Approximate values from a learned model for known or invented materials.

HfMn3Rh4 in Fmm2 was studied in ML-r2SCAN meta-GGA, where its unscreened Drude plasma frequency ħω_p equals 3.34 eV.